# ML estimates for materials that may not exist (not simulated directly)

Compound, Space group, System, Functional, Electron work function [eV]
orthorhombic CoNp3Sc2, No. 63, (112) slab, ML-r2SCAN meta-GGA, 3.29
hexagonal Ga2LaPd4Y, No. 187, (20-21) slab, ML-r2SCAN meta-GGA, 3.53
tetragonal BiLaZr, No. 139, (001) slab, ML-r2SCAN+rVV10, 2.32
hexagonal PbPd4Sb3, No. 187, (0001) slab, ML-r2SCAN meta-GGA, 4.30